Surrogate-model predictions

With ML-estimated r2SCAN+rVV10, we obtain for R-3m Ti5Al2C3(0001) on R-3c LaAlO3(0001) (remark: this method failed a lab check: work of separation) a work of separation of 2 J/m².
With ML-estimated r2SCAN+rVV10, we obtain for F-43m ZnS(100) on I41/a BaMoO4(001) a work of separation of 0.78 J/m².
With ML-estimated r2SCAN+rVV10, we obtain for the Na2O (110) [Fm-3m]/HgCdTe2 (100) [P-4m2] [zincblende (110)] interface a work of separation of 0.65 J/m².
Calculations on R-3c LaCuO3(11-20) on I4/mmm TiH2(112) with ML-estimated r2SCAN+rVV10 yield a work of separation of 4.35 J/m².
With ML-estimated r2SCAN+rVV10, we obtain for the TaN (10-10) [P-6m2]/LaAsTe (100) [Pnma] interface (remark: this method failed a lab check: work of separation) a work of separation of 0.9 J/m².
With ML-estimated r2SCAN+rVV10, we obtain for the YRh2 (111) [Fd-3m]/MgTiO3 (0001) [R-3] interface (remark: this method failed a lab check: work of separation) a work of separation of 2.53 J/m².
Calculations on R-3c Ni3C(11-23) on P63mc AlN(10-10) with ML-estimated r2SCAN+rVV10 (remark: this method failed a lab check: work of separation) yield a work of separation of 2.63 J/m².
With ML-estimated r2SCAN+rVV10, we obtain for Pm-3m Ni3Ge(100) on Pm-3m SmRh(110) a work of separation of 3.65 J/m².
Calculations on I41/amd Mo2N(100) on P-3m1 Ni2In3(0001) with ML-estimated r2SCAN+rVV10 yield a work of separation of 2.24 J/m².
With ML-estimated r2SCAN+rVV10, we obtain for the Bi2SiO5 (100) [Cmc2_1]/Sr2Si (001) [Pnma] interface a work of separation of 1.91 J/m².
With ML-estimated r2SCAN+rVV10, we obtain for the NiGe (101) [Pnma]/Sm2O2S (0001) [P-3m1] interface (remark: this method failed a lab check: work of separation) a work of separation of 1.19 J/m².
Calculations on the BaSnO3 (110) [Pm-3m]/NaTmS2 (10-14) [R-3m] interface with ML-estimated r2SCAN+rVV10 yield a work of separation of 0.89 J/m².
With ML-estimated r2SCAN+rVV10, we obtain for the TiRu (110) [Pm-3m]/RuSi (110) [P2_13] interface (remark: this method failed a lab check: work of separation) a work of separation of 4.54 J/m².
Calculations on the Ti8C5 (0001) [R-3m]/Te2O5 (001) [P2_1] interface with ML-estimated r2SCAN+rVV10 (remark: this method failed a lab check: work of separation) yield a work of separation of 4.19 J/m².
Calculations on a Nb (110) coating on BN (110) (zinc blende structure) with ML-estimated r2SCAN+rVV10 (remark: this method failed its lab check) yield a work of separation of 2.74 J/m².
With ML-estimated r2SCAN+rVV10, we obtain for the SrO2 (001) [I4/mmm]/CaSnO3 (010) [Pnma] interface a work of separation of 0.83 J/m².
With ML-estimated r2SCAN+rVV10, we obtain for the LaPb3 (100) [Pm-3m]/MoGe2 (101) [Pnma] interface a work of separation of 2.19 J/m².
Calculations on Fddd TiSi2(111) on P4/nmm LaOF(001) with ML-estimated r2SCAN+rVV10 (remark: this method failed a lab check: work of separation) yield a work of separation of 0.7 J/m².
Calculations on the Fe (110) [Im-3m]/TlBr (100) [Pm-3m] interface with ML-estimated r2SCAN+rVV10 (remark: this method failed a lab check: work of separation) yield a work of separation of 0.62 J/m².
Calculations on I41md TaP(001) on Pm-3m HoTl(110) with ML-estimated r2SCAN+rVV10 yield a work of separation of 3.44 J/m².
With ML-estimated r2SCAN+rVV10, we obtain for the ZrCl2 (0001) [R3m]/Ba5Ta4O15 (0001) [P-3m1] interface a work of separation of 0.22 J/m².
Calculations on the Hf5Ge3 (10-10) [P6_3/mcm]/Si3Ge (112) [P-4m2] [diamond structure (110)] interface with ML-estimated r2SCAN+rVV10 (remark: this method failed a lab check: work of separation) yield a work of separation of 3.46 J/m².
Calculations on R-3m MoB2(01-12) on R-3m NaHF2(11-20) with ML-estimated r2SCAN+rVV10 (remark: this method failed a lab check: work of separation) yield a work of separation of 0.94 J/m².
Calculations on the ZnWO4 (010) [P2/c]/BeS (110) [F-43m] interface with ML-estimated r2SCAN+rVV10 yield a work of separation of 0.8 J/m².
Calculations on I4/mmm Ca4P2O(001) on Fm-3m Rb2PtCl6(100) with ML-estimated r2SCAN+rVV10 yield a work of separation of 0.3 J/m².
Calculations on the WTe2 (001) [Pmn2_1]/MgPd (110) [Pm-3m] interface with ML-estimated r2SCAN+rVV10 yield a work of separation of 0.99 J/m².
Calculations on the Hf3Ge2 (111) [P4/mbm]/Pt (100) [Fm-3m] interface with ML-estimated r2SCAN+rVV10 yield a work of separation of 5.56 J/m².
With ML-estimated r2SCAN+rVV10, we obtain for the TaIr3 (110) [Pm-3m]/MnPt (001) [P4/mmm] interface a work of separation of 5.36 J/m².
Calculations on Pnma Ni3B(001) on I4/mmm XeF2(101) with ML-estimated r2SCAN+rVV10 (remark: this method failed a lab check: work of separation) yield a work of separation of 1.92 J/m².
With ML-estimated r2SCAN+rVV10, we obtain for the LaPd3 (100) [Pm-3m]/Ni3B (010) [Pnma] interface a work of separation of 3.44 J/m².
With ML-estimated r2SCAN+rVV10, we obtain for the BaAg2 (011) [Imma]/RbDyO2 (0001) [R-3m] interface (remark: this method failed a lab check: work of separation) a work of separation of 0.27 J/m².
Calculations on the YZn (100) [Pm-3m]/Ti6Ge5 (010) [Ibam] interface with ML-estimated r2SCAN+rVV10 yield a work of separation of 2.78 J/m².